Estimated by a model fitted to DFT

Task: estimate the estimated HSE06 result for a complex of one Sc atom in place of a host Hf atom and an extra N atom between lattice sites at nearest-neighbour separation in monoclinic HfO2 (remark: shallow levels aren't counted).
Answer: E_C − ε(-2/-4) 1.75 eV

Q: What does surrogate HSE06 give for Ge at a Si site paired with a N_i interstitial in α-quartz SiO2?
A: The pair binding energy at total charge +2 is 0.15 eV.

Q: What does ML-predicted HSE06 give for Cu on Zn's site next to interstitial Cu in wurtzite ZnO?
A: The binding energy of the complex formed via Cu_Zn(0) + Cu_i(+1) → Cu_Zn–Cu_i(+1) is 0.41 eV.

Q: What does ML-estimated HSE06 give for N at an interstitial site paired with one Ca atom in place of a host B atom at nearest-neighbour distance in zinc-blende BAs (remark: shallow levels aren't counted)?
A: The position of the -1/-2 level above the VBM is 1.44 eV.

Task: estimate the ML-predicted HSE06 result for interstitial C atoms [+2] in Si (space group Fd-3m) (diamond-cubic).
Answer: migration barrier 0.91 eV

Task: estimate the surrogate HSE06 result for a complex of a Ga_Ti substitution and interstitial Cl in anatase TiO2 (space group I41/amd) (remark: shallow levels aren't counted).
Answer: transition level above valence band (+2/+1) 0.72 eV

Task: estimate the ML-HSE06 result for one Ag atom in place of a host Si atom as a nearest neighbour of N at a site normally held by C in 4H-SiC.
Answer: binding energy for Ag_Si(-3) + N_C(+1) → Ag_Si–N_C(-2) 2.48 eV

Q: What does ML-estimated HSE06 give for a complex of Ge on the Ga site and a Co atom at an interstitial site in monoclinic Ga2O3?
A: The binding energy (Fermi level at the conduction band's bottom) is -0.2 eV.

Q: What does ML-predicted HSE06 give for a complex of a C_O substitution and a F_i interstitial in alpha-Al2O3?
A: The binding energy with pair and constituents neutral is 3.21 eV.

Q: What does surrogate HSE06 give for substitutional Mn on the Sc sublattice diffusing with a Sc vacancy with charge -1 in Sc2O3 (space group Ia-3) (bixbyite)?
A: The activation energy for migration is 2.82 eV.

Q: What does ML-HSE06 give for the H_i defect and Ga at a site normally held by Hf on neighbouring sites in Hf0.5Zr0.5O2 in hafnia's polar orthorhombic form, with Hf and Zr in alternate (001) planes?
A: The binding energy associated with Ga_Hf(-1) + H_i(-1) → Ga_Hf–H_i(-2) is 0.17 eV.

Task: estimate the ML-HSE06 result for As on Si's site next to Li on Si's site in β-Si3N4.
Answer: binding energy of the neutral pair 4.28 eV

Task: estimate the estimated HSE06 result for the F_N-P_Ga pair in α-GaN.
Answer: binding energy of the +2 complex 1.09 eV

Task: estimate the surrogate HSE06 result for P substituting for Mo and W occupying one Mo site on neighbouring sites in bulk 2H-MoS2.
Answer: binding energy (positive if they attract) (P_Mo(0) + W_Mo(0) → P_Mo–W_Mo(0)) -0.1 eV

Q: What does ML-estimated HSE06 give for the K_i-Li_i complex in cubic BN (remark: shallow levels aren't counted)?
A: The ε(+2/0) above the valence band maximum is 4.43 eV.

Task: estimate the ML-predicted HSE06 result for the O_As-Se_As complex in zinc-blende GaAs.
Answer: association energy for O_As(-1) + Se_As(+1) → O_As–Se_As(0) 0.71 eV

Q: What does ML-predicted HSE06 give for the Au_Ge-Te_Ge pair in diamond-cubic Ge (space group Fd-3m)?
A: The binding energy for Au_Ge(-2) + Te_Ge(+2) + e⁻ → Au_Ge–Te_Ge(-1) is 1.66 eV.

Task: estimate the ML-predicted HSE06 result for N replacing an O atom next to Ta replacing a Si atom in HfSiO4 (space group I41/amd).
Answer: binding energy for N_O(0) + Ta_Si(+1) → N_O–Ta_Si(+1) 0.18 eV

Q: What does ML-predicted HSE06 give for the As_O-Y_Ge pair in quartz-type GeO2?
A: The binding energy (positive if they attract) (between neutral defects) is 2.48 eV.

Q: What does ML-predicted HSE06 give for a single Li atom replacing In immediately neighbouring one Ca atom in place of a host In atom in zinc-blende InP?
A: The pair binding energy (Ca_In(-1) + Li_In(-1) → Ca_In–Li_In(-2)) is -0.05 eV.

Q: What does surrogate HSE06 give for a single F interstitial in the first coordination shell of a single Fe atom replacing Zn in zinc-blende ZnS?
A: The binding energy in the neutral charge state is 0.78 eV.

Q: What does estimated HSE06 give for a complex of N on the O site and substitutional Na on the Zr sublattice in m-ZrO2 (remark: shallow levels aren't counted)?
A: The transition level below conduction band (+2/+1) is 3.72 eV.

Task: estimate the ML-estimated HSE06 result for the Hf_Ca-Li_Ca pair in fluorite CaF2 (remark: shallow levels aren't counted).
Answer: depth of the -1/-2 level below the CBM 0.06 eV

Q: What does estimated HSE06 give for a vacancy of Cd next to interstitial F in zinc-blende CdTe?
A: The binding energy when E_F lies at mid-gap is 0.07 eV.

Task: estimate the surrogate HSE06 result for the Cl_N-Mn_Al complex in wurtzite AlN (space group P63mc) (remark: shallow levels aren't counted).
Answer: ε(+1/0) referenced to the valence band edge 4.99 eV

Task: estimate the surrogate HSE06 result for As on the O sublattice as a nearest neighbour of one W atom in place of a host In atom in bixbyite In2O3 (space group Ia-3) (remark: shallow levels aren't counted).
Answer: distance of the +6/+4 level below the conduction band 1.87 eV

Q: What does estimated HSE06 give for Cl at a site normally held by O paired with C at an interstitial site at nearest-neighbour distance in cuprite Cu2O?
A: The binding energy at E_F = mid-gap is 0.44 eV.